Surrogate-model predictions for possibly hypothetical materials (not calculations):

Crystal & Space group & Method & Result \\
\hline
F$_8$GaNa$_5$ & I-4, no. 82 & ML-HSE06 & birefringence Δn 0.000 \\
C$_4$N$_{25}$Ni$_6$W$_{15}$ & R-3m, no. 166 & ML-r²SCAN & FM stabilisation energy against the most favourable competing order -7 meV per magnetic atom \\